A fitted model's guesses for real and hypothetical materials.

## interface of β-Al₁.₂₅In₀.₂₅Ga₀.₅O₃ with β-Al₀.₇₅Ga₁.₂₅O₃ grown on β-Ga₂O₃(001)
an ML model of a dielectric-dependent hybrid+SOC results
remark: this method failed a lab check
hole barrier from the first layer into the second: -0.16 eV

## AgClGe₂O₂(102̄) in P2₁/c
an ML model of the study of adsorption in HSE06+D4 (starting from r2SCAN+rVV10's structures) results
adsorption energy of O by HSE06+D4: 2.29 eV

## BaY2O4 in Pna21, (100) surface
ML-DFT-r2SCAN results
surface energy: 0.97 J/m²

## melt-quenched amorphous Ti23.8Si6.5Y3.7O66
ML-DFT-r2SCAN results
remark: a learned potential made the glass
static dielectric constant: 20.4

## Li₆MoN₄(101) in P4₂/nmc
ML-DFT-r2SCAN results
ionization energy: 3.91 eV

## crystalline Ta₃ScN₄/HfSiO₄ interface
ML-DFT-r2SCAN results
remark: a learned potential made the glass
unrelaxed work of separation: 0.92 J/m²

## amorphous Al₀.₆₄Y₀.₁₆Si₀.₁Sc₀.₁O₁.₅₅
ML-DFT-r2SCAN results
remark: a learned potential made the glass
formation energy: -3.28 eV/atom

## RbB4CN3 in C2
ML-DFT-r2SCAN results
formation energy: -0.98 eV per atom

## cubic InP(111)B/cubic BaSnO₃(110) interface
ML-r2SCAN+rVV10 with HSE06 band edges results
valence offset (film less substrate): 2.40 eV

## Rb6InS4 in P63mc
ML-r2SCAN+rVV10 results
estimated band gap: 0.00 eV

## C₂TaTi₃ in R3̄m, migration of the Ti vacancy, path: the easiest
ML-r2SCAN on a learned potential's paths results
migration barrier: 2.77 eV

## ZrCuMg4 in I4/mmm, (116) surface
ML-DFT-r2SCAN results
work function: 3.73 eV

## amorphous Al₀.₄₄Zr₀.₂₉La₀.₁₄Ti₀.₁₃O₁.₇₁
ML-r2SCAN with HSE06's shift results
remark: a learned potential made the glass; this method failed a lab check
estimated Tauc gap: 4.55 eV

## CsNbO₃ in R3m
ML-DFT-r2SCAN results
electronic permittivity by r2SCAN: 4.47

## Br₂I₂Te₃Zn₂ in P3̄m1
ML-r2SCAN+rVV10 results
estimated band gap: 0.89 eV

## h-BN monolayer in contact with NiAl(110)
ML-r2SCAN+rVV10 results
unrelaxed work of separation: 0.30 J/m²